## Y4C2TeSe (P-6m2)
ML-r2SCAN results
Poisson ratio: 0.227

## La2TiFe4As3 (P-4m2)
ML-r2SCAN results
Poisson ratio: 0.284

## MnV2Fe2B2Pd (F-43m)
ML-r2SCAN results
Poisson ratio: 0.262

## Y2Au4GeSi3 (P-3m1)
ML-r2SCAN results
Poisson ratio: 0.378

## Zn2SnGePt4 (Amm2)
ML-r2SCAN results
Poisson ratio: 0.367

## Li4La3Si5 (P63cm)
ML-r2SCAN results
Poisson ratio: 0.198

## AlCr2Se4 (Fd-3m)
ML-r2SCAN results
Poisson ratio: 0.334

## Mn6CoRh (Cmmm)
ML-r2SCAN results
Poisson ratio: 0.245

## Ba4Pt3Co (Pmm2)
ML-r2SCAN results
Poisson ratio: 0.315

## Ge3Se2S (Immm)
ML-r²SCAN+rVV10 results
Poisson ratio: 0.215

## HfSc4Ta2Zn12Au8 (Cm)
ML-r2SCAN results
Poisson ratio: 0.343

## Fe3Ta2Pd7 (Immm)
ML-r2SCAN results
Poisson ratio: 0.332